Estimates from a network trained on simulations for materials that may not exist

With ML-r2SCAN+U, we obtain for SbMoO₄ (No. 13) an effective mass of a hole (m*h) of 2.3 m0.

With ML-r2SCAN+rVV10, we obtain for TeS₃O₁₂ (No. 42) (remark: without LO-TO splitting) a highest Γ-point phonon frequency of 1405 cm⁻¹.

Calculations on the YC₂/BP (001) contact with ML-r2SCAN with HSE06 band edges (remark: this method failed a lab check) yield an electron Schottky barrier of 1.0 eV.

Calculations on L21 Pd₂HfGa with ML-DFT-r2SCAN (remark: without LO-TO splitting) yield a highest Γ-point phonon frequency of 175 cm⁻¹.

Calculations on the SiGe (Ge content 87.5%)–InAlP (In content 37.5%) heterointerface, coherently strained to (001)-oriented Si₀.₂₅Ge₀.₇₅ with ML-HSE06+SOC (remark: this method failed a lab check) yield a valence band discontinuity ΔEv (positive if higher in Si₀.₁₂₅Ge₀.₈₇₅) of 1.3 eV.

Calculations on Ba₂CaLa₂Ce₃O₁₂ (No. 38) with ML-r2SCAN and HSE06 yield a static k value of 26.

Calculations on amorphous tin gallium titanium oxide (Sn₀.₅₈Ga₀.₂₂Ti₀.₂O₁.₈₉) with ML-r2SCAN+rVV10 (remark: a learned potential made the glass) yield a gravimetric density of 5.9 g/cc.

With ML-r2SCAN+rVV10, we obtain for amorphous Co54Hf38Y8 oxynitride with 25% N (remark: a learned potential made the glass) a gravimetric density of 7.6 g/cc.

Calculations on ZrGa2 on SiGe(110) with ML-r2SCAN with HSE06 band edges (remark: this method failed a lab check) yield an electron Schottky barrier of 0.5 eV.

Calculations on SbOCl₄ (No. 87) (absolute temperature 300 K) with ML-r2SCAN+rVV10 yield a κL (isotopically pure) of 1.0 W/mK.

Calculations on Ca₈Sb₄H₂O (No. 139) with ML-G0W0 with spin-orbit coupling yield an estimated band gap of 1.7 eV.

Calculations on AgZnB₄C₁₆N₁₆ (No. 12) with ML-DFT-HSE06 yield an estimated band gap of 2.6 eV.